Estimates, from a fitted model

ML-estimated volume per atom [Å³]
Ba3Al5 28.7
Ge24H12Br4N4O2S8 19.85
CuFe2(PO4)2(OH)2 [P-1] 10.30
Cu2Mo3H8As6N6O10 12.46
Hf6FeAg4Te2S13 21.4
KNaH4WO6 12.59
CdP14Ga 20.8
SmH4Ce6Cl2N2 19.63
Er0.85Tm0.15 30.5
Li3ErBi2 [P-3m1] 22.2
Sr2ZnB2O6 11.68
Cs5V5FeBr6O13 [P4/nmm] 22.6
BaBiNdO4 17.29
FeCoC2O3F5 12.63
Ni2PClO4 12.42
SrV2TeO7 [Pnma] 14.51
Na2Ni12P7 12.43
Ca3La3CeGa5O17 12.59
SeF3CCl3 [P21/c] 20.9
La3Ge13Pd4 19.58
Cs6Mo2ClO8F 24.3
Fe2Sb2Te5 26.6
Y4SbS2 24.3
La6ScCo2SnPt 27.7
CrAsRuO5 11.45
C5H6O4NSe0.97S0.03Br 11.92
Na2Mn3CoO8 11.23
K3I9Sb2 43.7
Lu5.25Rh0.75FeBi2 24.3
Ba7Y2Se6F8 24.1
MnB3H7C3.84P0.16BrO4 12.47
Nd2Cr3P7Au9 17.69